## Zn$_{2}$MoO$_{4}$(TeO$_{3}$) (P2$_{1}$), boron substituting for zinc
ML-DD-RSH-CAM results
remark: further charges may be stable
(0/1+) charge transition level above the VBM: 4.72 eV

## NbZn4Sb4Ir7 (Fm-3m), (110) surface
ML-r2SCAN meta-GGA results
E$_{surf}$: 1.13 J/m^2

## ZnGaAsS (R3m), Zn migration by the interstitial mechanism, charge: 2, path: the easiest
ML-HSE06 on a learned potential's paths results
activation barrier for hopping: 0.44 eV

## Bi2 O1 S2 (C2/m)
ML-r²SCAN+rVV10 results
electron effective mass: 0.38 m_0